Machine-learning estimates, not calculations

ML-r2SCAN+rVV10 predicts that AgI(110) [F4̄3m] covered by NbTe₄(100) [P4/mcc] (remark: this method failed a lab check: work of separation) has a work of interfacial separation of 0.39 J/m^2. ML-r2SCAN+rVV10 predicts that Ce(001) in contact with Mo₂N(101) (remark: this method has passed no lab check, and failed one on pairs that react) has a work of separation (WoS) of 3.84 J/m^2. ML-r2SCAN+rVV10 gives ThNi₂(101̄1) [P6/mmm] covered by Hf₂Si(101) [I4/mcm] a work of interfacial separation of 3.41 J/m^2. ML-r2SCAN+rVV10 gives I4/mmm Ca4P2O(001) on I-42m Cu2CdSnTe4(001) a work of interfacial separation of 0.9 J/m^2. ML-r2SCAN+rVV10 predicts that Fm-3m HfC(100) on I4/mcm TlInSe2(100) (remark: this method failed a lab check: work of separation) has a work of interfacial separation of 0.58 J/m^2. ML-r2SCAN+rVV10 predicts that TaRu(101) [P4/mmm] covered by Zr₃Te(100) [I4̄] has a work of interfacial separation of 3.15 J/m^2. ML-r2SCAN+rVV10 predicts that P63/mmc Ta2AlC(0001) on R-3 MgPSe3(0001) (remark: this method failed a lab check: work of separation) has a work of interfacial separation of 3.12 J/m^2. ML-r2SCAN+rVV10 gives SnSe(100) [Pnma] covered by La(111) [Fm3̄m] (remark: this method failed a lab check: work of separation) a work of interfacial separation of 1.75 J/m^2. ML-r2SCAN+rVV10 predicts that PbTi₃O₇(100) [P2₁/m] covered by LaTaO₄(100) [P2₁/c] has a work of interfacial separation of 1.33 J/m^2. ML-r2SCAN+rVV10 gives YSi(001) [Cmcm] covered by NiSb₂(010) [Pnnm] a work of interfacial separation of 1.42 J/m^2. ML-r2SCAN+rVV10 predicts that Ba₂ZnBi₂(010) [Ibam] covered by GeO₂(101̄1) [P3₁21] has a work of interfacial separation of 1.4 J/m^2. ML-r2SCAN+rVV10 predicts that ZrS₂(0001) [P3̄m1] covered by TiPtSn(100) [F4̄3m] has a work of interfacial separation of 0.93 J/m^2. ML-r2SCAN+rVV10 gives AgGaTe₂(101) [I4̄2d] covered by ScSi(010) [Cmcm] (remark: this method failed a lab check: work of separation) a work of interfacial separation of 1.37 J/m^2. ML-r2SCAN+rVV10 gives I4/mmm In(001) on Fddd RuAl2(111) (remark: this method failed a lab check: work of separation) a work of interfacial separation of 1.83 J/m^2. ML-r2SCAN+rVV10 predicts that I4/mmm MoSi2(001) on P212121 GeF2(011) (remark: this method failed a lab check: work of separation) has a work of interfacial separation of 0.97 J/m^2. ML-r2SCAN+rVV10 predicts that Na₂Se(111) [Fm3̄m] covered by Sc₅Ge₃(0001) [P6₃/mcm] (remark: this method failed a lab check: work of separation) has a work of interfacial separation of 1.12 J/m^2. ML-r2SCAN+rVV10 predicts that BaWO₄(001) [I4₁/a] covered by LaCd(110) [Pm3̄m] (remark: this method failed a lab check: work of separation) has a work of interfacial separation of 0.84 J/m^2. ML-r2SCAN+rVV10 gives La₂O₃(0001) [P3̄m1] covered by GaGeTe(0001) [R3̄m] a work of interfacial separation of 0.39 J/m^2. ML-r2SCAN+rVV10 predicts that P-3m1 PtSe2(0001) on P63mc AlN(0001)A (remark: this method failed a lab check: work of separation) has a work of interfacial separation of 0.41 J/m^2. ML-r2SCAN+rVV10 predicts that R-3m PdCoO2(0001) on Pbam Ru5Si3(100) has a work of interfacial separation of 4.91 J/m^2. ML-r2SCAN+rVV10 predicts that Fm-3m Pt(100) on Fm-3m Co2MnSi(211) has a work of interfacial separation of 4.63 J/m^2. ML-r2SCAN+rVV10 gives KCl(110) [Fm3̄m] covered by VB₂(101̄2) [P6/mmm] (remark: this method failed a lab check: work of separation) a work of interfacial separation of 1.06 J/m^2. ML-r2SCAN+rVV10 predicts that SiO₂(100) [P4₁2₁2] covered by NbIr₃(110) [Pm3̄m] (remark: this method failed a lab check: work of separation) has a work of interfacial separation of 2.65 J/m^2. ML-r2SCAN+rVV10 gives MoSi₂(110) [I4/mmm] covered by Ho(101̄0) [P6₃/mmc] a work of interfacial separation of 3.38 J/m^2. ML-r2SCAN+rVV10 predicts that Ba₂SnO₄(001) [I4/mmm] covered by Al(111) [Fm3̄m] (remark: this method failed a lab check: work of separation) has a work of interfacial separation of 1.11 J/m^2. ML-r2SCAN+rVV10 gives SrZnO₂(100) [Pnma] covered by MgAl₂C₂(0001) [P3̄m1] a work of interfacial separation of 1.28 J/m^2. ML-r2SCAN+rVV10 gives Fd-3m ZrW2(111) on R-3c Al2O3(0001) (remark: this method failed a lab check: work of separation) a work of interfacial separation of 2.58 J/m^2. ML-r2SCAN+rVV10 gives Sr(111) in contact with V₂O₅(001) (remark: this method failed a lab check: a work of adhesion's change between two substrates) a work of separation (WoS) of 3.15 J/m^2. ML-r2SCAN+rVV10 predicts that ZnS(0001)A [P6₃mc] [4H polytype] covered by Nb₃Sn(111) [Pm3̄n] (remark: this method failed a lab check: work of separation) has a work of interfacial separation of 2.5 J/m^2. ML-r2SCAN+rVV10 gives TaAs(001) [I4₁md] covered by HfW₂(100) [Fd3̄m] a work of interfacial separation of 4.88 J/m^2. ML-r2SCAN+rVV10 gives CuI(111)B [F4̄3m] covered by Rh(100) [Fm3̄m] (remark: this method failed a lab check: work of separation) a work of interfacial separation of 1.72 J/m^2. ML-r2SCAN+rVV10 predicts that AgYTe₂(100) [P4̄2₁m] covered by NbC(100) [Fm3̄m] (remark: this method failed a lab check: work of separation) has a work of interfacial separation of 0.47 J/m^2.